| compound | space group | method | optical dielectric constant (imaginary part, 633 nm) |
|---|---|---|---|
| AlRuMg | I4mm, tetragonal | ML-r²SCAN | 15.1 |
| Sn₂AuPdBa | P4/nmm, tetragonal | ML-r²SCAN | 13.7 |
| Ba21Mg3Ga2Ag13 | P4/mmm | ML-r²SCAN | 7.5 |
| FePdBaO₆ | P312, trigonal | ML-r²SCAN | 3.7 |